Estimates for ideal, clean interfaces

| formula | method | remark | result |
|---|---|---|---|
| tetragonal MoSi2(001)/cubic PrH2(110) junction | surrogate r²SCAN+rVV10 | - | interface separation energy 2 J/m² |
| P4/mmm CoPt(001) on Pnnm RuSb2(101) | surrogate r²SCAN+rVV10 | this method failed a lab check: work of separation | interface separation energy 2.8 J/m² |
| hexagonal Tl(10-11)/hexagonal MoTe2(0001) junction | surrogate r²SCAN+rVV10 | this method failed a lab check: work of separation | interface separation energy 0.5 J/m² |
| Fm-3m Co(110) on Pbcn W2C(101) | surrogate r²SCAN+rVV10 | - | interface separation energy 5.1 J/m² |
| P63/mcm Sc5Si3(0001) on F-43m ZnS(111)A | surrogate r²SCAN+rVV10 | this method failed a lab check: work of separation | interface separation energy 2.3 J/m² |
| hexagonal Ti3Se4(10-10)/cubic Rh(100) junction | surrogate r²SCAN+rVV10 | - | interface separation energy 2.5 J/m² |
| tetragonal RbN3(001)/cubic SrSe(100) junction | surrogate r²SCAN+rVV10 | - | interface separation energy 0.5 J/m² |
| orthorhombic ZrSi2(021)/hexagonal YB2(10-10) junction | surrogate r²SCAN+rVV10 | - | interface separation energy 3.9 J/m² |
| Pa-3 CuS2(110) on Pnma YScO3(001) | surrogate r²SCAN+rVV10 | this method failed a lab check: work of separation | interface separation energy 1.4 J/m² |
| I4/mcm Mo2B(211) on Cmc21 Rb2Se3(010) | surrogate r²SCAN+rVV10 | this method failed a lab check: work of separation | interface separation energy 1.6 J/m² |
| tetragonal Ba2ZnN2(110)/trigonal SrZn2P2(0001) junction | surrogate r²SCAN+rVV10 | - | interface separation energy 1.3 J/m² |
| orthorhombic ScGe(111)/cubic CdF2(111) junction | surrogate r²SCAN+rVV10 | this method failed a lab check: work of separation | interface separation energy 1.5 J/m² |
| Sr(001)/Ta2B(101) (CuAl2 structure) stack | surrogate r²SCAN+rVV10 | this method has passed no lab check, and failed one on pairs that react | work of interfacial separation per unit area 1.9 J/m² |
| cubic AlP(110)/cubic Bi2Sn2O7(110) junction | surrogate r²SCAN+rVV10 | - | interface separation energy 1.4 J/m² |
| cubic K2Se(111)/rhombohedral RbLuSe2(10-14) junction | surrogate r²SCAN+rVV10 | - | interface separation energy 0.3 J/m² |
| TaN(10-10) [P-62m]/cubic Mo3Ga(100) junction | surrogate r²SCAN+rVV10 | - | interface separation energy 5.1 J/m² |